Machine-learning estimates, not calculations

| Crystal | Symmetry | System | Theory | Remark | Result |
|---|---|---|---|---|---|
| HfZrO4 | Pc | B on the Hf site next to a Hf vacancy, an ordered alloy | surrogate HSE06 | shallow levels aren't counted | location of ε(-1/-2) above the valence band edge 1.79 eV |
| 4H-SiC | - | Cu at an interstitial site directly beside P at a site normally held by Si | ML-predicted HSE06 | shallow levels aren't counted | location of ε(+1/0) above the valence band edge 2.06 eV |
| α-Al2O3 | - | Te at a site normally held by O adjacent to one Hf atom in place of a host Al atom | ML-HSE06 | shallow levels aren't counted | energy of the +5/+4 transition above the valence band top 0.18 eV |
| diamond cubic silicon | Fd-3m | fluorine interstitial neighboring a vanadium interstitial | estimated DFT-HSE06 | shallow levels aren't counted | (+1/0) defect level above the top of the valence band 0.67 eV |
| cubic BN | - | arsenic replacing a boron atom paired with a P_N substitution | ML-estimated HSE06 | shallow levels aren't counted | energy of the +2/+1 transition above the valence band top 3.5 eV |
| monoclinic ZrO2 | - | Fe_Zr-In_Zr complex | ML-predicted HSE06 | shallow levels aren't counted | transition level above valence band (+1/0) 0.65 eV |
| cubic GaAs | - | extra, interstitial N atom beside an In_Ga substitution | ML-predicted HSE06 | shallow levels aren't counted | energy of the 0/-1 transition above the valence band top 0.74 eV |
| polar orthorhombic HfO2 | Pca21 | first-neighbour pair formed by Ta substituting for Hf and the In-on-Hf substitution | ML-HSE06 | shallow levels aren't counted | -3/-4 level relative to the VBM 5.41 eV |